Values estimated by a neural network.

With ML-r2SCAN+rVV10 with HSE06 band edges, we obtain for 1L-WSSe (Se side down) supported on Al(110) (remark: this method failed a lab check) an n-SBH of 0.69 eV.

Calculations on 1L-h-BN supported on Cd(10-10) with ML-r2SCAN+rVV10 with HSE06 band edges (remark: this method failed a lab check) yield an n-SBH of 2.71 eV.

With ML-r2SCAN+rVV10 with HSE06 band edges, we obtain for 1L-InSe supported on Cr(100) (remark: this method failed a lab check) an n-SBH of 1.09 eV.

With ML-r2SCAN+rVV10 with HSE06 band edges, we obtain for 1L-ZrSe2 supported on HfTe2 (remark: this method failed a lab check) an n-SBH of 0.23 eV.

Calculations on 1L-PdS2 supported on PdTe2 with ML-r2SCAN+rVV10 with HSE06 band edges (remark: this method failed a lab check) yield an n-SBH of 0.73 eV.

Calculations on monolayer MoSi2N4 on Pt3Sn(111) with ML-r2SCAN+rVV10 with HSE06 band edges (remark: this method failed a lab check) yield an n-SBH of 0.95 eV.

With ML-r2SCAN+rVV10 with HSE06 band edges, we obtain for 1L-BiOCl supported on Rh(111) (remark: this method failed a lab check) an n-SBH of -0.11 eV.

Calculations on monolayer GeSe on Mo(110) with ML-r2SCAN+rVV10 with HSE06 band edges (remark: this method failed a lab check) yield an n-SBH of 0.96 eV.

With ML-r2SCAN+rVV10 with HSE06 band edges, we obtain for 1L-GeSe supported on As(01-12) (remark: this method failed a lab check) an n-SBH of 1.17 eV.

Calculations on monolayer BiOI on PdBi2 with ML-r2SCAN+rVV10 with HSE06 band edges (remark: this method failed a lab check) yield an n-SBH of -0.48 eV.

With ML-r2SCAN+rVV10 with HSE06 band edges, we obtain for 1L-SnSe supported on Pd(110) (remark: this method failed a lab check) an n-SBH of 0.75 eV.

With ML-r2SCAN+rVV10 with HSE06 band edges, we obtain for monolayer Bi2Se3 on HfN(100) (remark: this method failed a lab check) an n-SBH of -0.88 eV.

Calculations on 1L-GeSe supported on VN(100) with ML-r2SCAN+rVV10 with HSE06 band edges (remark: this method failed a lab check) yield an n-SBH of 0.42 eV.

With ML-r2SCAN+rVV10 with HSE06 band edges, we obtain for 1L-SnSe supported on Sb(0001) (remark: this method failed a lab check) an n-SBH of 0.89 eV.

With ML-r2SCAN+rVV10 with HSE06 band edges, we obtain for monolayer GeS on 1T-TaSe2 (remark: this method failed a lab check) an n-SBH of 1.81 eV.

With ML-r2SCAN+rVV10 with HSE06 band edges, we obtain for 1L-MoSe2 supported on Cu(111) (remark: this method failed a lab check) an n-SBH of 0.60 eV.

With ML-r2SCAN+rVV10 with HSE06 band edges, we obtain for 1L-WSi2N4 supported on VN(100) (remark: this method failed a lab check) an n-SBH of 0.68 eV.

Calculations on 1L-MoSSe (Se side down) supported on RhTe2 with ML-r2SCAN+rVV10 with HSE06 band edges (remark: this method failed a lab check) yield an n-SBH of 1.19 eV.

Calculations on 1L-WSSe (Se side down) supported on Y(10-10) with ML-r2SCAN+rVV10 with HSE06 band edges (remark: this method failed a lab check) yield an n-SBH of 0.72 eV.

With ML-r2SCAN+rVV10 with HSE06 band edges, we obtain for 1L-HfS2 supported on NiTe2 (remark: this method failed a lab check) an n-SBH of 0.28 eV.

Calculations on 1L-PdSe2 supported on Ta(110) with ML-r2SCAN+rVV10 with HSE06 band edges (remark: this method failed a lab check) yield an n-SBH of 1.17 eV.

With ML-r2SCAN+rVV10 with HSE06 band edges, we obtain for 1L-SnS2 supported on Ti3C2Cl2 (remark: this method failed a lab check) an n-SBH of 0.25 eV.

Calculations on 1L-MoTe2 supported on Tl(0001) with ML-r2SCAN+rVV10 with HSE06 band edges (remark: this method failed a lab check) yield an n-SBH of 0.35 eV.

Calculations on 1L-MoS2 supported on Cr(100) with ML-r2SCAN+rVV10 with HSE06 band edges (remark: this method failed a lab check) yield an n-SBH of 0.99 eV.